These calculated values have been blurred a little, so none is exact

alpha-quartz SiO2 (space group P3221), Al on Si's site next to Zr on Si's site by approximate HSE06 → acceptor ionization energy (0/-1) 1.35 eV
ZnSe, N(Se)-Li(Zn) pair by approximate HSE06 (remark: the host may rearrange around Li_Zn–N_Se(+1)) → (+1/-1) level relative to the valence band maximum 0.56 eV
rutile SnO2 (space group P42/mnm), Vac(Sn)-Sb(Sn) pair by approximate HSE06 (remark: Sb_Sn–v_Sn(+1) can rearrange into a lower defect; the host may rearrange around Sb_Sn–v_Sn(+1); the host may rearrange around Sb_Sn–v_Sn(0); Sb_Sn–v_Sn can rearrange into a lower defect) → (+1/0) level relative to the valence band maximum 1.56 eV
ordered Hf0.5Zr0.5O2 (space group Pc), Sc(Hf)-La(Hf) pair, chemically ordered alloy by approximate HSE06 (remark: the host may rearrange around La_Hf–Sc_Hf(0)) → (0/-2) level relative to the valence band maximum 0.86 eV